Machine-learning estimates, not calculations

crystal; method; ideal work of separation [J/m2]
Co2MnAl(100) (Fm-3m) covered by NbIr3(110) (Pm-3m); ML-r2SCAN+rVV10; 5.4